Crystal & Space group & System & Method & Remark & Result \\
\hline
Bi4Fe2O9 & P4/mmm & - & ML-r²SCAN+U & - & formation enthalpy -1.42 eV per atom \\
Ca2Cu2TeSF2 & P4mm & - & ML-r2SCAN & - & hole eff. mass 0.81 m0 \\
Fm-3m Pt(100) on Cmcm DyCl3(001) & - & - & ML-r²SCAN+rVV10 with HSE06 band edges & this method failed a lab check; 4f levels left out & Schottky barrier Φ$_{n}$ 1.29 eV \\
zinc orthogermanate (Zn$_{2}$GeO$_{4}$) & C2/m, no. 12 & (1 1 $\bar{1}$)-oriented surface & ML-r2SCAN & - & IP 6.63 eV \\